{"compound": "EuMn2O8", "space_group": "P-3m1", "system": "(10-12) surface", "method": "ML-DFT-r2SCAN", "specific surface energy [J m⁻²]": 0.25}
{"compound": "tetragonal Sr₃Ce₄Mg₃N₁₀", "space_group": "P4₁22, #91", "method": "ML-DFT-r2SCAN", "predicted energy gap [eV]": 0.91}